ML estimates for known or invented materials (not calculations).

## Tl(0001) deposited on KMgF3(110)
ML-r2SCAN+rVV10 with HSE06 band edges results
electron barrier: 2.87 eV

## Cu(111) on ScN(001) (rock salt structure)
ML-r2SCAN+rVV10 with HSE06 band edges results
electron barrier: -0.17 eV

## K(110) on Si2N2O(110) (sinoite structure)
ML-r2SCAN+rVV10 with HSE06 band edges results
electron barrier: 3.06 eV

## Pb(111) deposited on BaO-terminated BaSnO3(001)
ML-r2SCAN+rVV10 with HSE06 band edges results
electron barrier: -0.13 eV

## W(110) deposited on LiF(001)
ML-r2SCAN+rVV10 with HSE06 band edges results
electron barrier: 5.97 eV

## V(110) deposited on Ta2O5(100)
ML-r2SCAN+rVV10 with HSE06 band edges results
electron barrier: 0.82 eV

## Sn(100) deposited on WO3(001)
ML-r2SCAN+rVV10 with HSE06 band edges results
electron barrier: 0.21 eV

## Al(111) on CeO2(110) (fluorite structure)
ML-r2SCAN+rVV10 with HSE06 band edges results
electron barrier: 0.69 eV